A fitted model's guesses for known or invented materials (not first-principles results):

compound & space group & theory & remark & result \\
\hline
Pm-3m VRh3(110) on R-3m CaCN2(01-12) & - & ML-r2SCAN+rVV10 with HSE06 band edges & this method failed a lab check & φ$_{Bn}$ 2.1 eV \\
Dy-Fe-In compound DyFeIn & P$\bar{6}$2m & ML-DFT-r2SCAN & 4f levels left out & predicted band gap 0.0 eV \\